## KH3As2O7 in P-1
ML-HSE06 hybrid DFT results
estimated energy band gap: 5.78 eV

## Ba3Ti2Zn3Si4N12 in Pm
ML-HSE06 hybrid DFT results
estimated energy band gap: 3.38 eV